Surrogate-model predictions

We ran surrogate r²SCAN+rVV10 on Mo2GaC (10-12) [P6_3/mmc] on TaB (010) [Cmcm] and found that its W_sep is 4.5 J/m².

When ScPt3 (110) [Pm-3m] on PdGa (110) [P2_13] is calculated with surrogate r²SCAN+rVV10, the W_sep is 4.1 J/m².

When P4132 Mo3Al2C(100) on Pna21 BeSiN2(010) is calculated with surrogate r²SCAN+rVV10 (remark: this method failed a lab check: work of separation), the W_sep is 2.82 J/m².

We ran surrogate r²SCAN+rVV10 on PtAl (100) [P2_13] on MoC (11-20) [P-6m2] and found that its W_sep is 3.13 J/m².

When I41/amd TbPO4(100) on R-3m KYS2(0001) is calculated with surrogate r²SCAN+rVV10, the W_sep is 0.31 J/m².

When Fe3Al (111) [Fm-3m] on LuIr2 (111) [Fd-3m] is calculated with surrogate r²SCAN+rVV10, the W_sep is 4.29 J/m².

We ran surrogate r²SCAN+rVV10 on NbSb2 (20-1) [C2/m] on Ag (110) [Fm-3m] and found that its W_sep is 1.54 J/m².

We ran surrogate r²SCAN+rVV10 on TiN(001) on Pd2Si(0001) (Fe2P structure) (remark: this method has passed no lab check, and failed one on pairs that react) and found that its W_sep is 1.98 J/m².

We ran surrogate r²SCAN+rVV10 on Cu (111) [Fm-3m] on Ag2SO4 (001) [Fddd] (remark: this method failed a lab check: work of separation) and found that its W_sep is 1.41 J/m².

We ran surrogate r²SCAN+rVV10 on F-43m GaSb(110) on I4/mmm Ba2ZrO4(110) and found that its W_sep is 0.62 J/m².

When W (110)/tungsten carbide-structured MoC (10−11) is calculated with surrogate r²SCAN+rVV10 (remark: this method has passed no lab check, and failed one on pairs that react), the W_sep is 4.77 J/m².

We ran surrogate r²SCAN+rVV10 on P63/mmc Cd(0001) on I4/m Nb5Te4(100) and found that its W_sep is 0.36 J/m².

We ran surrogate r²SCAN+rVV10 on Ru2Si (100) [Pnma] on TaNi3 (001) [Pmmn] and found that its W_sep is 4.91 J/m².

We ran surrogate r²SCAN+rVV10 on YSi2 (103) [I4_1/amd] on FeAl3Si2 (100) [Pbcn] and found that its W_sep is 1.73 J/m².

We ran surrogate r²SCAN+rVV10 on Pd (111) [Fm-3m] on FeCo (110) [Pm-3m] and found that its W_sep is 4.12 J/m².

When TmAu (110) [Pm-3m] on Fe (111) [Im-3m] is calculated with surrogate r²SCAN+rVV10, the W_sep is 3.19 J/m².

We ran surrogate r²SCAN+rVV10 on Ni2In3 (01-11) [P-3m1] on AuI (001) [P4_2/ncm] (remark: this method failed a lab check: work of separation) and found that its W_sep is 0.4 J/m².

When Pt (001)/Al-terminated 211 MAX-structured V2AlC (0001) is calculated with surrogate r²SCAN+rVV10 (remark: this method has passed no lab check, and failed one on pairs that react), the W_sep is 5.44 J/m².

We ran surrogate r²SCAN+rVV10 on Fm-3m Cu(100) on Fd-3m NdPt2(110) and found that its W_sep is 2.93 J/m².

We ran surrogate r²SCAN+rVV10 on NiAl (110) [Pm-3m] on Ca (100) [Fm-3m] and found that its W_sep is 1.87 J/m².

When LaH2 (111) [Fm-3m] on Ba2Nb5O9 (001) [P4/mmm] is calculated with surrogate r²SCAN+rVV10, the W_sep is 1.36 J/m².

When GaP (111)B [F-43m] on CaI2 (0001) [P-3m1] is calculated with surrogate r²SCAN+rVV10, the W_sep is 0.2 J/m².

When I4/mcm CuAl2(211) on P63/mmc Zn(0001) is calculated with surrogate r²SCAN+rVV10, the W_sep is 1.66 J/m².

We ran surrogate r²SCAN+rVV10 on NaF (100) [Fm-3m] on ThSe2 (001) [Pnma] and found that its W_sep is 0.66 J/m².

When Mg (0001) [P6_3/mmc] on Ho (10-11) [P6_3/mmc] is calculated with surrogate r²SCAN+rVV10, the W_sep is 1.74 J/m².

We ran surrogate r²SCAN+rVV10 on Zn (0001) [P6_3/mmc] on Mg (0001) [P6_3/mmc] and found that its W_sep is 1.24 J/m².

When BaMoO3 (111) [Pm-3m] on CuS (0001) [P6_3/mmc] is calculated with surrogate r²SCAN+rVV10, the W_sep is 2.58 J/m².

We ran surrogate r²SCAN+rVV10 on Y4C5 (010) [Pbam] on Ca2AsI (10-14) [R-3m] (remark: this method failed a lab check: work of separation) and found that its W_sep is 0.95 J/m².

When InGaSb2 (001) [P-4m2] [zincblende (100)] on CuAlO2 (01-12) [R-3m] is calculated with surrogate r²SCAN+rVV10, the W_sep is 0.46 J/m².

When LiTl (100) [Pm-3m] on TiO2 (112) [I4_1/amd] is calculated with surrogate r²SCAN+rVV10 (remark: this method failed a lab check: work of separation), the W_sep is 1.43 J/m².

When Rh2P (111) [Fm-3m] on YOF (0001) [R-3m] is calculated with surrogate r²SCAN+rVV10 (remark: this method failed a lab check: work of separation), the W_sep is 0.55 J/m².

When Bi (0001) [R-3m] on KO (110) [Cmce] is calculated with surrogate r²SCAN+rVV10 (remark: this method failed a lab check: work of separation), the W_sep is 0.37 J/m².